Estimates, from a fitted model

# ML-estimated volume per atom [Å³]; ML-estimated bulk modulus [GPa]; ML-estimated Youngs modulus [GPa]
RbCoGeF5: 15.37, 40.7, 51
CsTa3CuO9: 13.75, 119, 166
Na4P2Cu2Cl6O7: 17.52, 26.2, 33.6
ScPS3: 21.9, 31.1, 46.0
Nb3Sn0.96Ge0.04: 18.44, 160, 116
Hg2B2C10Br2O11: 16.29, 15.5, 20.1
Co2Zn2Ni(SO)2: 13.75, 88, 101
Rb3Er3As4S16: 26.2, 23.2, 32.0
RbMgNiHg2Cl9: 26.1, 18.5, 22.6
Cu2H10C3O14: 9.29, 29.8, 43.0
MgH10CS8: 15.70, 11.9, 14.1
C9SHNF5: 12.21, 10.8, 11.9
Rb3EuTeH3: 29.0, 15.0, 24.8
Al2Ni3B3: 9.63, 197, 244
Cs2MgV4H8O16: 13.03, 29.3, 44.0
Dy2CaGe2 (No. 127): 24.6, 69, 114